Estimated by a model fitted to DFT

With surrogate r2SCAN+rVV10, we obtain for TbHg(100) (Pm-3m) on Na3PaF8(110) (I4/mmm) (remark: this method failed a lab check: work of separation) an interfacial work of separation of 1.46 J/m².
Calculations on Ti2AlN(0001) (P6_3/mmc) on MoB2(10-14) (R-3m) with surrogate r2SCAN+rVV10 yield an interfacial work of separation of 5.04 J/m².
Calculations on C2/m Ni3Sn4(100) on P4mm BaTiO3(100) with surrogate r2SCAN+rVV10 (remark: this method failed a lab check: work of separation) yield an interfacial work of separation of 1.47 J/m².
With surrogate r2SCAN+rVV10, we obtain for Li2O(111) covered by Ce(001) (remark: this method failed a lab check: a work of adhesion's change between two substrates) an interfacial work of separation of 0.7 J/m².
Calculations on Ta(110) (Im-3m) on NbSi2(0001) (P6_222) with surrogate r2SCAN+rVV10 yield an interfacial work of separation of 5.15 J/m².
With surrogate r2SCAN+rVV10, we obtain for TiB(210) covered by Al(111) (remark: this method has passed no lab check, and failed one on pairs that react) an interfacial work of separation of 3.43 J/m².
Calculations on B13C2(01-12) (R-3m) on Ru(10-10) (P6_3/mmc) with surrogate r2SCAN+rVV10 yield an interfacial work of separation of 4.54 J/m².
Calculations on NbO(110) covered by Al3Sc(111) with surrogate r2SCAN+rVV10 (remark: this method has passed no lab check, and failed one on pairs that react) yield an interfacial work of separation of 2.81 J/m².
Calculations on Nb2Se(100) (C2/m) on MoTe2(001) (P2_1/m) with surrogate r2SCAN+rVV10 yield an interfacial work of separation of 0.92 J/m².
With surrogate r2SCAN+rVV10, we obtain for Zr3O(0001) (R-3c) on TiB2(0001) (P6/mmm) an interfacial work of separation of 6.79 J/m².
Calculations on Pm-3m NiAl(111) on R-3m PtTe(0001) with surrogate r2SCAN+rVV10 yield an interfacial work of separation of 1.92 J/m².
With surrogate r2SCAN+rVV10, we obtain for Cs(110) (Im-3m) on TaN(100) (Fm-3m) an interfacial work of separation of 0.42 J/m².